Surrogate-model predictions

tetragonal AlGaAs<sub>2</sub> (001) [zincblende (100)] grown on tetragonal Sr<sub>3</sub>Ti<sub>2</sub>O<sub>7</sub> (001) by ML-predicted r2SCAN+rVV10 => work of separation 1.18 J/m²
La (111) deposited on SrHfO<sub>3</sub> (001) by ML-predicted r2SCAN+rVV10 (remark: this method failed a lab check: a work of adhesion's change between two substrates) => work of separation 1.64 J/m²
monoclinic ZnWO<sub>4</sub> (010) grown on fluorite ThO<sub>2</sub> (111) by ML-predicted r2SCAN+rVV10 => work of separation 0.78 J/m²
cubic TaN (100) grown on orthorhombic Pd<sub>3</sub>S (111) by ML-predicted r2SCAN+rVV10 => work of separation 2.53 J/m²